- YCu2PPt3 (P-6), Vac_Pt^{×} defect, Pt-rich: ML-r²SCAN formation energy 1.11 eV